# Output of a DFT surrogate for possibly hypothetical materials

ML-RPBE run on Mn2N3Ni(0001) surface in P63/mmc finished: E_ad of N using RPBE = 1.23 eV
ML-DFT (r2SCAN) run on As6Pd7Tb4(111) surface in Im-3m finished: r2SCAN-calculated hydrogen adsorption energy ΔE_H = -0.37 eV